Machine-learning estimates for possibly hypothetical materials:

[ML-DFT (r2SCAN)] largely disordered Nb₃V deposited on a-Al₂O₃ (remark: a learned potential made the glass): work per unit area to separate the interface without relaxation = 3.39 J m-2
[ML-DFT (r2SCAN)] crystalline AgBa deposited on a-ZrO₂ (remark: a learned potential made the glass): work per unit area to separate the interface without relaxation = 2.48 J m-2
[ML-DFT (r2SCAN)] Y₃Sr deposited on a-ZrO₂ (remark: a learned potential made the glass): work per unit area to separate the interface without relaxation = 4.20 J m-2
[ML-DFT (r2SCAN)] Hf₃Tl deposited on a-HfO₂ (remark: a learned potential made the glass): work per unit area to separate the interface without relaxation = 2.82 J m-2
[ML-DFT (r2SCAN)] crystalline TaMg deposited on a-HfO₂ (remark: a learned potential made the glass): work per unit area to separate the interface without relaxation = 2.81 J m-2
[ML-DFT (r2SCAN)] NiPt deposited on a-ZrO₂ (remark: a learned potential made the glass): work per unit area to separate the interface without relaxation = 1.82 J m-2
[ML-DFT (r2SCAN)] Cr₃Pt deposited on a-ZrO₂ (remark: a learned potential made the glass): work per unit area to separate the interface without relaxation = 2.87 J m-2
[ML-DFT (r2SCAN)] RuLu deposited on a-ZrO₂ (remark: a learned potential made the glass): work per unit area to separate the interface without relaxation = 3.96 J m-2
[ML-DFT (r2SCAN)] crystalline V₃ZrN₄ deposited on a-Al₂O₃ (remark: a learned potential made the glass): work per unit area to separate the interface without relaxation = 1.37 J m-2
[ML-DFT (r2SCAN)] V₃Ni deposited on a-ZrO₂ (remark: a learned potential made the glass): work per unit area to separate the interface without relaxation = 3.43 J m-2
[ML-DFT (r2SCAN)] MgTa deposited on a-ZrO₂, with 4.5 interfacial O atoms per nm² (remark: a learned potential made the glass): work per unit area to separate the interface without relaxation = 3.28 J m-2
[ML-DFT (r2SCAN)] crystalline MoTa on amorphous HfO2 (remark: a learned potential made the glass): work per unit area to separate the interface without relaxation = 2.89 J m-2
[ML-DFT (r2SCAN)] crystalline ZrC on amorphous Al2O3 (remark: a learned potential made the glass): work per unit area to separate the interface without relaxation = 1.63 J m-2
[ML-DFT (r2SCAN)] PtMo deposited on a-SiO₂ (remark: a learned potential made the glass): work per unit area to separate the interface without relaxation = 0.96 J m-2
[ML-DFT (r2SCAN)] Ni3Au on amorphous HfO2 with 4.5 O/nm² between them (remark: a learned potential made the glass): work per unit area to separate the interface without relaxation = 2.39 J m-2
[ML-DFT (r2SCAN)] crystalline Cu₃Pd deposited on a-HfO₂ (remark: a learned potential made the glass): work per unit area to separate the interface without relaxation = 0.96 J m-2